Properties predicted by machine learning.

Within ML-r²SCAN, rhombohedral AgNb$_2$LiO$_6$ in R3c, No. 161 is found to have an effective hole mass parallel to the ab plane of 4.0 mₑ.

tetragonal PuI$_4$O$_{12}$ in P4$_2$/n, No. 86 was studied in ML-r2SCAN+rVV10, where its predicted lowest direct bandgap equals 1.38 eV.

Within ML-r2SCAN+U, Ca2NdMoO6 in P21/c is found to have an energy separation to the next conduction band of the same spin of 0.02 eV.

Within ML-r²SCAN, orthorhombic Pt$_4$Ni$_3$Fe$_8$Al in P222, No. 16 is found to have an ε$_2$^inter(1.5 eV) of 29.6.

triclinic MnSr$_2$N$_3$ in P$\bar{1}$, No. 2 was studied in ML-r²SCAN, where its vibrational Helmholtz energy A$_{vib}$ at 1000 K equals -257 meV atom⁻¹.

Within ML-r2SCAN+rVV10, Ce (001)/WB (110) (remark: this method failed a lab check) is found to have an effective work of adhesion min(W$_{sep}$, 2γ_metal) of 2.99 J/m^2.

Y3CrSe in P21/m was studied in ML-r²SCAN, where its mean-field transition temperature T$_{MF}$ equals 1484 K.

Within ML-r²SCAN, orthorhombic Pt$_2$Ir$_2$CuMg$_4$Y$_3$ in Immm, No. 71 is found to have an optical dielectric constant (real part, 633 nm) of -6.8.